# Learned estimates of DFT results (not first-principles results)

According to ML-r2SCAN+rVV10 with HSE06 band edges, I41/amd Mo2N(101) on F-43m BeS(111)B (remark: this method failed a lab check) has an electron barrier of 1.5 eV.
According to ML-r2SCAN+rVV10 with HSE06 band edges, a Pm-3m NbRh3(110) contact to C2/c CaGa4O7(100) (remark: this method failed a lab check) has an electron barrier of 1.1 eV.
At the ML-r2SCAN+rVV10 with HSE06 band edges level, an I41md NbP(001) contact to Pm-3m KZnF3(100) (remark: this method failed a lab check) shows an electron barrier of 1.6 eV.
At the ML-r2SCAN+rVV10 with HSE06 band edges level, an Im-3m Ta(100) contact to Fm-3m RbF(100) (remark: this method failed a lab check) shows an electron barrier of 0.5 eV.
According to ML-r2SCAN+rVV10 with HSE06 band edges, Fm-3m Cu(110) on Pmn21 Te2SO7(010), fit 2 (remark: this method failed a lab check) has an electron barrier of 0.6 eV.
At the ML-r2SCAN+rVV10 with HSE06 band edges level, a Pm-3m LaZn(110) contact to R-3m CuAlO2(01-12) (remark: this method failed a lab check) shows an electron barrier of 1.1 eV.
At the ML-r2SCAN+rVV10 with HSE06 band edges level, a Fm-3m Pd(111) contact to Fm-3m MgO(100), fit 2 (remark: this method failed a lab check) shows an electron barrier of 4.1 eV.
At the ML-r2SCAN+rVV10 with HSE06 band edges level, a Pm-3m TmMg(100) contact to Fm-3m Cs2TeCl6(100), fit 2 (remark: this method failed a lab check; 4f levels left out) shows an electron barrier of 1.3 eV.
At the ML-r2SCAN+rVV10 with HSE06 band edges level, I41md NbAs(001) on Pbcm CaNb2O4(011) (remark: this method failed a lab check) shows an electron barrier of 1.6 eV.
According to ML-r2SCAN+rVV10 with HSE06 band edges, P63/mmc Ti(0001) on F-43m BAs(111)A, fit 2 (remark: this method failed a lab check) has an electron barrier of 0.9 eV.
According to ML-r2SCAN+rVV10 with HSE06 band edges, a P63/m Nb3Te4(10-10) contact to Ia-3 Lu2O3(110) (remark: this method failed a lab check) has an electron barrier of 1.8 eV.
According to ML-r2SCAN+rVV10 with HSE06 band edges, an I4/mmm Pa(101) contact to P-3m1 CaCd2P2(10-11), fit 3 (remark: this method failed a lab check) has an electron barrier of 0.4 eV.